Calculated results with some random noise added

[approximate HSE06] w-AlN, C occupying one N site next to the Ge-on-Al substitution: pair binding energy at total charge -2 = 0.04 eV
[approximate HSE06] polar orthorhombic HfO2 [Pca21], substitutional Mg on the Hf site in the first coordination shell of Al at a site normally held by Hf (remark: the host may rearrange around Al_Hf–Mg_Hf(0); the host may rearrange around Mg_Hf(0)): binding energy (positive if they attract) (between neutral defects) = 0.89 eV